| Formula | Space group | Case | Functional | E_form [eV] |
|---|---|---|---|---|
| trigonal Zr6SiN | #163 | neutral N vacancy, μ_N at the N-rich limit | ML-r²SCAN | 4.16 |
| monoclinic LiSr2AlAs2Se | #10 | neutral Se vacancy, μ_Se at the Se-rich limit | ML-r²SCAN | 5.12 |
| monoclinic Sr5CaCu12Si6Se24 | #5 | neutral Se vacancy, μ_Se at the Se-rich limit | ML-r²SCAN | 2.23 |
| trigonal Zn3SeTe2 | #156 | neutral Zn vacancy, μ_Zn at the Zn-rich limit | ML-r²SCAN+rVV10 | 2.39 |
| cubic GdRh2S4 | #227 | neutral Rh vacancy, μ_Rh at the Rh-rich limit | ML-r²SCAN | 1.51 |
| monoclinic MgZnCuBS4 | #4 | neutral S vacancy, μ_S at the S-rich limit | ML-r²SCAN | 3.48 |
| Th10Mn3Ge2C15 | P2/c | neutral C vacancy, C-rich | ML-r²SCAN | 0.36 |
| cubic AgOsO3 | #216 | neutral O vacancy, μ_O at the O-rich limit | ML-r²SCAN | 3.21 |
| monoclinic PdB2S4 | #9 | neutral S vacancy, μ_S at the S-rich limit | ML-r²SCAN | 2.33 |
| cubic ZrOsAs | #216 | neutral Os vacancy, μ_Os at the Os-rich limit | ML-r²SCAN | -0.54 |
| cubic Li2AuZn | #216 | neutral Au vacancy, μ_Au at the Au-rich limit | ML-r²SCAN | 1.71 |
| gold | - | neutral lattice vacancy, μ_Au at the Au-rich limit | ML-r²SCAN | 0.48 |
| Tb5Li19P12 | P-62m | neutral Li vacancy, Li-rich | ML-r²SCAN | 1.29 |
| monoclinic Pr2MgPdO6 | #14 | neutral O vacancy, μ_O at the O-rich limit | ML-r²SCAN | 3.06 |
| PbTiWO6 | P-31c | neutral O vacancy, O-rich | ML-r²SCAN+U | 4.86 |
| monoclinic ordered Ga0.75Al0.25N | #8 | neutral Al vacancy, μ_Al at the Al-rich limit | ML-r²SCAN | 9.38 |
| monoclinic Ca3Rh7Zn2 | #12 | neutral Zn vacancy, μ_Zn at the Zn-rich limit | ML-r²SCAN | 2.01 |
| tetragonal Th5PSe4 | #139 | neutral Se vacancy, μ_Se at the Se-rich limit | ML-r²SCAN | 4.24 |
| monoclinic ordered Rb0.5K0.5AsS2 | #5 | neutral S vacancy, μ_S at the S-rich limit | ML-r²SCAN+rVV10 | 1.06 |
| tetragonal Sc2CoRhGe2 | #97 | neutral Sc vacancy, μ_Sc at the Sc-rich limit | ML-r²SCAN | 3.31 |
| monoclinic Sb2S9 | #15 | neutral Sb vacancy, μ_Sb at the Sb-rich limit | ML-r²SCAN+rVV10 | 1.86 |
| orthorhombic Ru3SiSe8 | #71 | neutral Se vacancy, μ_Se at the Se-rich limit | ML-r²SCAN | 2.56 |
| Sr3La3AgCo7O21 | R3 | neutral Ag vacancy, Ag-rich | ML-r²SCAN | 1.99 |
| tetragonal Hf3Mn2Pt | #123 | neutral Mn vacancy, μ_Mn at the Mn-rich limit | ML-r²SCAN | 1.62 |